# Machine-learning estimates for known or invented materials (not first-principles results)

amorphous Fe80Ca20 oxide / ML-r2SCAN with HSE06's shift (remark: a learned potential made the glass; this method failed a lab check) / predicted E_Tauc 3.9 eV
amorphous hafnium aluminum zirconium silicon oxynitride (Al/(Hf+Al+Zr+Si) = 0.33, Zr/(Hf+Al+Zr+Si) = 0.16, Si/(Hf+Al+Zr+Si) = 0.06, N/(N+O) = 0.21) / ML-r2SCAN with HSE06's shift (remark: a learned potential made the glass; this method failed a lab check) / predicted E_Tauc 4.1 eV
amorphous Ta62Zn20Al11Nb7 oxide / ML-r2SCAN with HSE06's shift (remark: a learned potential made the glass; this method failed a lab check) / predicted E_Tauc 4.6 eV
a-Al0.78Hf0.18La0.04O1.59 / ML-r2SCAN with HSE06's shift (remark: a learned potential made the glass; this method failed a lab check) / predicted E_Tauc 6.1 eV
amorphous Al94Ta6 oxynitride with 74% N / ML-r2SCAN with HSE06's shift (remark: a learned potential made the glass; this method failed a lab check) / predicted E_Tauc 3.8 eV
a-Zn0.89Ta0.11O1.17 / ML-r2SCAN with HSE06's shift (remark: a learned potential made the glass; this method failed a lab check) / predicted E_Tauc 2.8 eV
amorphous hafnium silicon aluminum oxynitride (Si/(Hf+Si+Al) = 0.33, Al/(Hf+Si+Al) = 0.27, N/(N+O) = 0.87) / ML-r2SCAN with HSE06's shift (remark: a learned potential made the glass; this method failed a lab check) / predicted E_Tauc 3.5 eV
a-Ti0.73Si0.27O2 / ML-r2SCAN with HSE06's shift (remark: a learned potential made the glass; this method failed a lab check) / predicted E_Tauc 4.2 eV